Estimates, from a fitted model

Columns: ML-estimated hardness [HV]; ML-estimated thermal conductivity k [W/(cm K)]; ML-estimated Debye temperature [K]; ML-estimated bulk modulus [GPa]
CrGaNi (Fm-3m) is 397, 0.101, 391, 144
La<sub>2</sub>YbNbO<sub>7</sub> is 839, 0.0155, 405, 134
Ni<sub>0.4</sub>Fe<sub>0.384</sub>Co<sub>0.016</sub>V<sub>0.2</sub> (Fm-3m) is 238, 0.226, 439, 171
Ba<sub>6</sub>ScCrP<sub>6</sub>N<sub>16</sub> is 1075, 0.0316, 445, 111
Ti<sub>0.41</sub>W<sub>0.59</sub>C is 3032, 0.317, 647, 345
LuNi<sub>3</sub>Si is 789, 0.132, 332, 149
Ta<sub>2</sub>(CP<sub>2</sub>)<sub>3</sub> (C2/m) is 958, 0.151, 381, 98
ScRh3B0.46C0.54 is 813, 0.195, 398, 221
Ni<sub>2</sub>N is 533, 0.236, 411, 203
V0.97Rh0.03 is 256, 0.305, 392, 165
MgMn6GeAs4P2 is 466, 0.0207, 326, 68
Cu<sub>1.045</sub>Ag<sub>0.055</sub>Bi<sub>0.97</sub>Pd<sub>0.14</sub>Pt<sub>0.83</sub>S<sub>2.96</sub> is 153, 0.0108, 213, 59
HfCuPb is 266, 0.151, 238, 96
Er<sub>4</sub>Mn<sub>10</sub>Fe<sub>4</sub>Si<sub>13</sub> is 908, 0.0465, 500, 144
HfZrTaTiVC5 (Fm-3m) is 2982, 0.141, 602, 248
Ti<sub>3</sub>SiC is 1135, 0.206, 587, 165
EuLaAgS<sub>3</sub> (Pnma) is 182, 0.0111, 243, 56
YMn9Sn4 is 480, 0.0460, 319, 71
EuTiAgS<sub>3</sub> is 233, 0.0073, 249, 60
ScW2 (Fd-3m) is 927, 0.305, 318, 198
SiTe<sub>3</sub>S<sub>4</sub> is 127, 0.0131, 174, 18.5
Fe<sub>6</sub>GeNi is 439, 0.173, 379, 137
N<sub>3</sub>Rh<sub>0.4</sub>Au<sub>0.6</sub> (Pm-3n) is 376, 0.072, 227, 31.2
Nd2Sc3Si6 is 650, 0.163, 436, 94